formula, functional, remark, φBn [eV]
monolayer Sb2Te3 on a ZrSiTe electrode, ML-r2SCAN+rVV10 with HSE06 band edges, this method failed a lab check, 0.39